Surrogate-model predictions

formula & functional & remark & W$_{sep}$ [J/m2] \\
\hline
Ibam Ti6Ge5(010) on P4/mmm MnPt(001) & ML-predicted r2SCAN+rVV10 & - & 3.45 \\
niobium monoxide (100)/Co$_2$MnSn(111) & ML-predicted r2SCAN+rVV10 & - & 4.31 \\
calcium(100)/lutetium(10-10) & ML-predicted r2SCAN+rVV10 & - & 1.47 \\
K$_2$Pt(111)/KLaO$_2$(10-14) & ML-predicted r2SCAN+rVV10 & - & 0.29 \\
ruthenium aluminide (110) on top of lanthanum gallate (010) & ML-predicted r2SCAN+rVV10 & this method failed a lab check: a work of adhesion's change between two substrates & 2.39 \\
AgMg(110) on top of osmium diboride (210) & ML-predicted r2SCAN+rVV10 & this method has passed no lab check, and failed one on pairs that react & 2.44 \\
niobium phosphide (001)/hexagonal niobium nitride (10-10) & ML-predicted r2SCAN+rVV10 & - & 3.9 \\
samarium(0001)/pentatantalum trisilicide (110) & ML-predicted r2SCAN+rVV10 & - & 3.3 \\
ruthenium aluminide (110)/bismuth oxide (010) & ML-predicted r2SCAN+rVV10 & this method failed a lab check: work of separation & 0.97 \\
tantalum diboride (10-11)/cubic germanium telluride (110) & ML-predicted r2SCAN+rVV10 & this method failed a lab check: work of separation & 1.33 \\
magnesium(0001) on top of Ti-ended titanium tin carbide (0001) & ML-predicted r2SCAN+rVV10 & this method has passed no lab check, and failed one on pairs that react & 2.56 \\
YRh$_2$(110)/iridium(100) & ML-predicted r2SCAN+rVV10 & - & 4.49 \\